Machine-learning estimates, not calculations

compound & theory & remark & work of separation [J/m²] \\
\hline
C40 NbGe2(0001) deposited on hexagonal C(0001) & ML-predicted r2SCAN+rVV10 & - & 0.54 \\
P63/mmc Nd(0001) on R-3m LiPb(11-20) & ML-predicted r2SCAN+rVV10 & - & 1.47 \\
hexagonal Nb3S4(10-10) deposited on cubic MgAl2O4(110) & ML-predicted r2SCAN+rVV10 & this method failed a lab check: work of separation & 1.12 \\
rhombohedral Bi(0001) deposited on tetragonal Nb4O5(101) & ML-predicted r2SCAN+rVV10 & - & 1.1 \\
Fm-3m HfC(100) on Pbam Ca2SnO4(101) & ML-predicted r2SCAN+rVV10 & this method failed a lab check: work of separation & 1.31 \\
hexagonal NiAs(10-11) deposited on monoclinic Ni5Ge3(100) & ML-predicted r2SCAN+rVV10 & - & 2.83 \\
orthorhombic Pd3B(001) deposited on tetragonal Si3Ge(112) [diamond structure (110)] & ML-predicted r2SCAN+rVV10 & this method failed a lab check: work of separation & 3.02 \\
hexagonal Y5Ge3(0001) deposited on hexagonal Sr(0001) & ML-predicted r2SCAN+rVV10 & - & 1.36 \\
hexagonal TaS2(0001) deposited on cubic LaPd3(111) & ML-predicted r2SCAN+rVV10 & - & 1.89 \\
bcc K(100) deposited on β-In2S3(001) & ML-predicted r2SCAN+rVV10 & this method failed a lab check: work of separation & 1.14 \\
cubic PrB6(111) deposited on orthorhombic Ag2SeO4(001) & ML-predicted r2SCAN+rVV10 & this method failed a lab check: work of separation & 2.48 \\
P63/mmc Zr3Al3C5(0001) on I4/mmm Bi2O2Se(101) & ML-predicted r2SCAN+rVV10 & this method failed a lab check: work of separation & 2.04 \\
cubic CdF2(111) deposited on orthorhombic AgCuS(001) & ML-predicted r2SCAN+rVV10 & - & 0.84 \\
Fm-3m Mg2Ge(110) on I-42d CuInS2(110) & ML-predicted r2SCAN+rVV10 & - & 1.08 \\
orthorhombic CaCl2(100) deposited on orthorhombic Ag2GeS3(110) & ML-predicted r2SCAN+rVV10 & - & 0.23 \\
Fd-3m YRh2(100) on Pmc21 AlGaN2(100) [wurtzite (11-20)] & ML-predicted r2SCAN+rVV10 & this method failed a lab check: work of separation & 2.65 \\
Im-3m V(100) on P213 ZrOS(100) & ML-predicted r2SCAN+rVV10 & this method failed a lab check: work of separation & 2.92 \\
Fm-3m YB12(110) on C2/m Hf2Te(001) & ML-predicted r2SCAN+rVV10 & - & 2.15 \\
bcc W(110) deposited on tetragonal Ca4As2O(101) & ML-predicted r2SCAN+rVV10 & this method failed a lab check: work of separation & 2 \\
cubic CoSi(100) deposited on hexagonal Ru2B3(10-10) & ML-predicted r2SCAN+rVV10 & - & 3.88 \\
C49 ZrSi2(010) deposited on tetragonal ZnGa2Se4(100) & ML-predicted r2SCAN+rVV10 & this method failed a lab check: work of separation & 1.36 \\
tetragonal TiGa3(101) deposited on tetragonal Sr4As2O(001) & ML-predicted r2SCAN+rVV10 & this method failed a lab check: work of separation & 1.18 \\
anti-ThCr2Si2-type Gd2BiO2(001) deposited on rhombohedral LiPb(01-12) & ML-predicted r2SCAN+rVV10 & - & 1.32 \\
tetragonal TiAl3(112) deposited on C40 NbGe2(10-11) & ML-predicted r2SCAN+rVV10 & - & 2.56 \\